Wherever a method is named below, the value is a machine-learned estimate of what it would give, not a calculation or measurement. Some random noise has been added.

When TiSi(001) (FeB structure) coated with Al3Sc(111), with 7.8 atoms of H per square nanometre at the boundary (remark: this method has passed no lab check, and failed one on pairs that react) is treated with ML-predicted r2SCAN+rVV10, the relaxed work of adhesion is 1.8 J/m².
Property: binding energy (cost of moving the two defects far apart, all species neutral); system: a single Ta adatom directly beside an adsorbed Hf atom in monolayer WS2; ML-predicted HSE06 value: 2.28 eV.
Result for a substitutional Al atom sitting between the Cu film and the Ge(001) surface (remark: an idealized interface), ML-predicted r2SCAN level, energy of segregation (dopant at the optimal interface site minus dopant in the semiconductor): -0.7 eV.
The segregation energy (minimum dopant energy over interface sites minus its energy within the semiconductor) for the amorphous Hf0.6Mg0.4O1.6/Si(001) heterointerface hosting one Ge atom in place of a host Si atom (remark: an idealized interface; a learned potential made the glass), according to ML-predicted r2SCAN, is about 0.1 eV.
At the ML-predicted r2SCAN+rVV10 level, the relaxed work of adhesion for an overlayer of Pt(111) on B-ended ReB2(0001) (rhenium diboride structure) with S at a coverage of 0.43 ML at the buried interface (remark: this method has passed no lab check, and failed one on pairs that react) is 0.7 J/m².
The ML-predicted r2SCAN prediction for the segregation energy (best interface site versus semiconductor bulk, negative values favour pile-up) of Cl at an interstitial site at the interface of Pt2Ge on Ge(001) (remark: an idealized interface) is -1.4 eV.
Within ML-predicted r2SCAN, the segregation energy for a single S atom replacing Si at the interface of Ni3Ge on Si(001) (remark: an idealized interface) comes to about -1.7 eV.
Checked the ML-predicted HSE06 binding energy (energy released when two neutral defects form a neutral pair) for the Nb_i defect in the first coordination shell of a vacancy on the As sublattice in InGaAs2 and got 1.7 eV.
The ML-predicted r2SCAN functional places the relaxed separation work (lower of the values for leaving the impurity on the film or on the substrate) for the Bi(0001)/TiSi(210) (FeB structure) stack with 1.12 ML of H between the layers (remark: not checked against measurements) at 0.4 J/m².
As for the nearest-neighbour pair of a single O interstitial and one S atom in an interstitial position in 3C-SiC, the neutral-state binding energy with ML-predicted HSE06 comes out at 1.3 eV.
The ML-predicted HSE06 value of the pairing energy (isolated neutral defects minus neutral pair, positive if bound) for the H_i defect and the B_i defect side by side in SiGe is 2.6 eV.
System: interstitial C and the Pt_i defect side by side in SiGe, ordered as zinc blende (the real alloy is random); functional: ML-predicted HSE06; neutral complex binding energy: 1.4 eV.
For an interface holding 0.77 ML of S between Ru(0001) and tugarinovite-type MoO2(100) (remark: not checked against measurements), the ML-predicted r2SCAN work of adhesion (energy per area to part the interface into relaxed surfaces, leaving the impurity where the energy is lower) is about 0.2 J/m².
Entry for the Si-on-Ge substitution at the interface of Ge(001) with an overlayer of Ti3Cu4 (remark: an idealized interface): ML-predicted r2SCAN bulk-to-interface transfer energy (dopant energy at the best interface site minus that in the semiconductor) = -0.2 eV.
ML-predicted HSE06 | an interstitial N atom and La at a site normally held by Zr in adjacent positions in the zircon, ZrSiO4 lattice | binding energy (separated minus paired, all defects neutral) | 1.35 eV
The entry for the NiAl(110)/tungsten carbide-type MoC(10-10) stack with C at 3/4 monolayer coverage between the layers (remark: this method has passed no lab check, and failed one on pairs that react) records the ML-predicted r2SCAN+rVV10 relaxed interfacial work of separation as 2.9 J/m2.
